{"compound": "Al2O3-SrO-Nb2O5 glass (molar ratio 32.7:63.9:3.4)", "method": "ML-r2SCAN+rVV10", "remark": "a learned potential made the glass", "density (d) [g cm⁻³]": 3.8}
{"compound": "Ga2O3-doped B2O3 glass (17 mol% Ga2O3)", "method": "ML-r2SCAN+rVV10", "remark": "a learned potential made the glass", "density (d) [g cm⁻³]": 2.3}
{"compound": "amorphous Si50Al33Nb17 oxide", "method": "ML-r2SCAN+rVV10", "remark": "a learned potential made the glass", "density (d) [g cm⁻³]": 2.8}
{"compound": "Al2O3-HfO2-SiO2 glass (molar ratio 42.9:34.3:22.9)", "method": "ML-r2SCAN+rVV10", "remark": "a learned potential made the glass", "density (d) [g cm⁻³]": 4.8}
{"compound": "amorphous Zr56Sr23Hf21 oxide", "method": "ML-r2SCAN+rVV10", "remark": "a learned potential made the glass", "density (d) [g cm⁻³]": 6.0}
{"compound": "amorphous Si64Na21Ge15 oxide", "method": "ML-r2SCAN+rVV10", "remark": "a learned potential made the glass", "density (d) [g cm⁻³]": 2.6}
{"compound": "La2O3-Y2O3 glass (molar ratio 74:26)", "method": "ML-r2SCAN+rVV10", "remark": "a learned potential made the glass", "density (d) [g cm⁻³]": 5.9}
{"compound": "TiO2-TeO2 glass (molar ratio 56:44)", "method": "ML-r2SCAN+rVV10", "remark": "a learned potential made the glass", "density (d) [g cm⁻³]": 4.7}
{"compound": "SiO2-HfO2-Al2O3-Ta2O5 glass (molar ratio 60.2:26.1:7.4:6.2)", "method": "ML-r2SCAN+rVV10", "remark": "a learned potential made the glass", "density (d) [g cm⁻³]": 4.4}
{"compound": "amorphous Ge40Sb16S16Se28", "method": "ML-r2SCAN+rVV10", "remark": "a learned potential made the glass", "density (d) [g cm⁻³]": 4.7}
{"compound": "As96Sn4 glass", "method": "ML-r2SCAN+rVV10", "remark": "a learned potential made the glass", "density (d) [g cm⁻³]": 4.9}
{"compound": "S58Hf42 glass", "method": "ML-r2SCAN+rVV10", "remark": "a learned potential made the glass", "density (d) [g cm⁻³]": 8.9}